ML-r2SCAN with HSE06 band edges gives a zirconium dopant on a thulium site (Zr_Tm) in Tm3AlO6 (R-3) (remark: further charges may be stable; 4f levels left out) a (−/0) CTL above the VBM of 5.94 eV.
ML-DFT-r2SCAN gives Ru3Si on HfO2 (remark: a learned potential made the glass; this method failed a lab check) an eWF of 4.34 eV.
ML-r2SCAN with HSE06 band edges predicts that VIr3 on Si(110) (remark: this method failed a lab check) has an electron injection barrier of 0.67 eV.
ML-r2SCAN+rVV10 predicts that amorphous 81.9Y2O3·8.6Al2O3·9.5SnO2 (remark: a learned potential made the glass) has an E_form of -3.66 eV/atom.
ML-DFT-r2SCAN gives RbSnBi (C222_1) an ε∞ of 13.1.
ML-r2SCAN+rVV10 predicts that the (001) Ir2SnSb surface (Pmc2_1) has an electron work function of 4.66 eV.
ML-DFT-r2SCAN gives a neutral titanium vacancy (V_Ti) in YTi2 (Fd-3m) (Ti-rich) a ΔEf of 1.65 eV.
ML-DFT-r2SCAN gives Ca3AsN (Pm-3m) a bulk modulus of 67 GPa.